CaMgSc₄S₈ (space group R3m) / ML-r2SCAN / conduction-band effective mass 0.93 mₑ
yttrium oxycarbonate (space group C2/c) / ML-r2SCAN / G-modulus 64 GPa